ML-HSE06 gives Li on Zn's site in LaZnAsO (space group P4/nmm) (remark: further charges may be stable) a transition level above valence band (0/-1) of 0.01 eV.
ML-r2SCAN with HSE06 band edges predicts that a N-for-O substitution in Ta3TiCoO10 (space group P42nm) (remark: further charges may be stable) has a transition level above valence band (+1/0) of 0.15 eV.
ML-r2SCAN+rVV10 predicts that amorphous Hf0.49Si0.32W0.1Sn0.09Ox (remark: a learned potential made the glass) has a density of 6.28 g/cm³.
ML-r2SCAN+rVV10 predicts that SiSn3P4S12 (space group R-3m) has a hole mass of 1.30 m_e.